# ML estimates for real and hypothetical materials

[ML-r2SCAN+rVV10] Y3Nb9AuSe17 (space group I4/mmm): spectral reflectance R(λ) at 633 nm = 39.1 %
[ML-DFT (r2SCAN)] SiAg6PdAu2 (space group R-3m): spectral reflectance R(λ) at 633 nm = 70.8 %
[ML-DFT (r2SCAN)] La5AgSn2 (space group I4/mmm, tetragonal): spectral reflectance R(λ) at 633 nm = 59.5 %
[ML-DFT (r2SCAN)] Hf2Zr3Au9 (space group C222, orthorhombic): spectral reflectance R(λ) at 633 nm = 50.7 %
[ML-DFT (r2SCAN)] Ca3Al4Cu4 (space group Immm, orthorhombic): spectral reflectance R(λ) at 633 nm = 61.7 %
[ML-DFT (r2SCAN)] NbCoPt2 (space group P4/mmm): spectral reflectance R(λ) at 633 nm = 62.0 %
[ML-DFT (r2SCAN)] NaZn6SiAs3 (space group P-6m2, hexagonal): spectral reflectance R(λ) at 633 nm = 44.3 %
[ML-DFT (r2SCAN)] GeLaPt8B2 (space group P6/mmm, hexagonal): spectral reflectance R(λ) at 633 nm = 56.7 %
[ML-DFT (r2SCAN)] Zr5Ni2Si2 (space group Cmce): spectral reflectance R(λ) at 633 nm = 53.1 %
[ML-DFT (r2SCAN)] Al4Zn8Ga5Pt6 (space group P4/mbm): spectral reflectance R(λ) at 633 nm = 65.3 %
[ML-DFT (r2SCAN)] Mg5MnPt6 (space group Immm, orthorhombic): spectral reflectance R(λ) at 633 nm = 63.8 %
[ML-DFT (r2SCAN)] CoNiRhN (space group I-4m2, tetragonal): spectral reflectance R(λ) at 633 nm = 59.4 %
[ML-DFT (r2SCAN)] Ta2Ru (space group I4/mmm): spectral reflectance R(λ) at 633 nm = 55.5 %
[ML-DFT (r2SCAN)] ThNi2B2C (space group I4/mmm, tetragonal): spectral reflectance R(λ) at 633 nm = 47.9 %
[ML-DFT (r2SCAN)] Au7Pt3 (space group C2/m, monoclinic): spectral reflectance R(λ) at 633 nm = 63.8 %
[ML-DFT (r2SCAN)] Mn2SnPt (space group P4/mmm, tetragonal): spectral reflectance R(λ) at 633 nm = 55.4 %
[ML-r2SCAN+rVV10] Ca2PPd (space group R3m, rhombohedral): spectral reflectance R(λ) at 633 nm = 33.5 %
[ML-DFT (r2SCAN)] Sr2FeGa2 (space group C2/m, monoclinic): spectral reflectance R(λ) at 633 nm = 53.5 %
[ML-DFT (r2SCAN)] Os2HfSi (space group Fm-3m): spectral reflectance R(λ) at 633 nm = 48.6 %
[ML-r2SCAN+rVV10] Sc6Ge2P3Se (space group C2/m, monoclinic): spectral reflectance R(λ) at 633 nm = 39.9 %
[ML-DFT (r2SCAN)] La4AgPt (space group C2/c, monoclinic): spectral reflectance R(λ) at 633 nm = 65.0 %
[ML-DFT (r2SCAN)] Zr4MnZn3 (space group I4/mmm): spectral reflectance R(λ) at 633 nm = 53.7 %
[ML-DFT (r2SCAN)] ZrTa2AlB8 (space group P6/mmm, hexagonal): spectral reflectance R(λ) at 633 nm = 54.3 %
[ML-DFT (r2SCAN)] Sr4ZnIr (space group F-43m, cubic): spectral reflectance R(λ) at 633 nm = 56.1 %
[ML-DFT (r2SCAN)] Ti4NiPt2 (space group R-3m): spectral reflectance R(λ) at 633 nm = 50.0 %
[ML-DFT (r2SCAN)] Ba2Ca3Au2 (space group C2/m, monoclinic): spectral reflectance R(λ) at 633 nm = 64.8 %
[ML-DFT (r2SCAN)] Ca3Al4In2Cu2 (space group P-3m1, trigonal): spectral reflectance R(λ) at 633 nm = 61.3 %
[ML-r2SCAN+rVV10] Mn4CrS8 (space group P-1): spectral reflectance R(λ) at 633 nm = 32.6 %
[ML-DFT (r2SCAN)] Sc4Sb2PTe (space group P2/m, monoclinic): spectral reflectance R(λ) at 633 nm = 38.9 %
[ML-DFT (r2SCAN)] Y3Mg3Ir2V (space group P-62m, hexagonal): spectral reflectance R(λ) at 633 nm = 58.1 %
[ML-r2SCAN+rVV10] CoIrTe4 (space group P2/m): spectral reflectance R(λ) at 633 nm = 49.3 %
[ML-DFT (r2SCAN)] Zr2MnNb2B7 (space group P4/mmm, tetragonal): spectral reflectance R(λ) at 633 nm = 53.3 %